formula, symmetry, system, theory, remark, ionization potential [eV]
SrAl2GeO6, P2_1/c, (1 0 -2) surface, ML-r²SCAN, -, 6.47
SrMgTe2, Pnma, (0 0 1) surface, ML-r2SCAN+rVV10, -, 5.58
nickel selenate, Cmcm, (1 3 1) surface, ML-r2SCAN+U+rVV10, -, 8.03
Rb4SbIrI6Cl6, P2/m, (0 1 0) surface, ML-r2SCAN+rVV10, -, 5.91
LiW2O4I2Br3, C2/c, (1 1 -2) surface, ML-r2SCAN+rVV10, -, 6.31
Cs2Ni2W3O12, P2_13, (2 0 1) surface, ML-r2SCAN+rVV10, -, 5.88
NaScO2, R-3m, (01-18) surface, ML-r2SCAN+U+rVV10, -, 4.99
BaThTe3, Pnma, (0 1 1) surface, ML-r²SCAN, -, 5.13
Au3GaN4, Cm, (1 3 0) surface, ML-r2SCAN+rVV10, -, 5.35
bismuth(III) arsenate, I-4, (1 0 1) surface, ML-r²SCAN, -, 6.86
Cs3TeO3F3, R3, (10-10) surface, ML-r²SCAN, -, 5.06
Na2Re3S6, C2/c, (11-2) surface, ML-r²SCAN, -, 4.73
Rb16Sn7PbBr32, P21/m, (101) surface, ML-r²SCAN, -, 5.26
LaY2Al3O9, P3, (10-12) surface, ML-r²SCAN, -, 6.40
Eu3BiO7, Cmcm, (0 1 1) surface, ML-r²SCAN, -, 5.52
NdIn3(BO3)4, R32, (10-14) surface, ML-r²SCAN, 4f levels left out, 6.46
Mg2BaS3, Cc, (0 1 0) surface, ML-r2SCAN+rVV10, -, 5.43
Na3Y3(BO3)4, P6_3mc, (11-20) surface, ML-r2SCAN+rVV10, -, 4.76
ScGaN2, Pna21, (100) surface, ML-r²SCAN, -, 4.43
HfTa7O20, P1, (1 0 1) surface, ML-r²SCAN, -, 7.51
Hf3TiO8, P-1, (0 1 0) surface, ML-r2SCAN+D4, -, 7.50
CuZnGaSe3, Cm, (0 1 0) surface, ML-r²SCAN, -, 5.26
CaCl6, P-1, (010) surface, ML-r²SCAN, -, 7.52
Ag6TiO4(SeO4), I41/amd, (001) surface, ML-r²SCAN, -, 5.62